Surrogate-model predictions

When the nearest-neighbour configuration of a single Ni interstitial and Cu at an interstitial site in c-Si is calculated with ML-predicted HSE06, the binding energy at E_F = mid-gap is 0.12 eV.

We ran surrogate HSE06 on a Fe atom occupying a Ga site next to a Li atom at an interstitial site in zinc-blende GaAs and found that its fixed-charge binding energy (q = 0) is 0.48 eV.